These calculated values have been blurred a little, so none is exact

Co migration by the interstitial mechanism in InP [F-43m] (zinc-blende, charge +1, unpaired electrons: 2) was studied in approximate HSE06 (remark: The search reached its limit of time before it had tried every likely hop, so a lower path is likelier than usual), where its hopping barrier for long-range diffusion (in all three dimensions) equals 0.38 eV. Interstitial Co atoms in charge state +3 in YF3 (orthorhombic) was studied in approximate HSE06 (remark: At the highest saddle the closed shell isn't the lowest electronic state; If the spin changes on the way, to 4 unpaired electrons, the barrier in r2SCAN could be as low as 2.11 eV; If the spin changes on the way, to 4 unpaired electrons, the barrier in HSE06 could be as low as 1.87 eV; If the spin changes on the way, to 2 unpaired electrons, the barrier in r2SCAN in the smaller cell could be as low as 2.62 eV), where its kinetic barrier to long-range diffusion (along [0 1 0]) equals 2.82 eV. Cu_i carrying total charge +1 in zinc-blende GaSb was studied in approximate r2SCAN, where its long-range migration barrier (in all three dimensions) equals 0.57 eV. Within approximate HSE06, the +2 state of mobile interstitial Hf in Si2N2O (orthorhombic, unpaired electrons: 2) is found to have a migration barrier (along [0 0 1]) of 1.74 eV. The interstitial As atom [+3] in wurtzite ZnO was studied in approximate r2SCAN (remark: In r2SCAN a form with the displaced host atom further from the guest, or the host further rearranged, lies up to 0.4 eV below the lowest compact form), where its kinetic barrier to long-range diffusion (within the (0 0 1) plane) equals 0.9 eV. Diffusion of interstitial vanadium in diamond-cubic Si [Fd-3m] (+2 charge state, unpaired electrons: 3) was studied in approximate HSE, where its 3D migration barrier equals 1.66 eV. The In interstitial, q = +1 in Cu2O (cuprite) was studied in approximate HSE06, where its energy barrier for diffusion (excluding formation) (in all three dimensions) equals 0.33 eV. The 0 state of the interstitial Sn atom in ZnTe (zinc-blende) was studied in approximate r2SCAN, where its migration barrier (in all three dimensions) equals 0.25 eV.